Machine-learning estimates, not calculations

ML-estimated r2SCAN run on InP (space group F-43m), Pt interstitial carrying total charge +2, zinc-blende finished: migration barrier = 1.08 eV
ML-estimated r2SCAN run on ZnTe (space group F-43m), interstitial P diffusion, zinc-blende, charge -1 finished: diffusion barrier = 0.67 eV
estimated r2SCAN run on HfO2 (space group Pca21), N migration by the interstitial mechanism, polar orthorhombic, charge -1 finished: migration energy = 0.98 eV
ML-r2SCAN run on Y3Al5O12 (space group Ia-3d), interstitially diffusing Be in the +2 charge state, garnet finished: diffusion barrier = 0.91 eV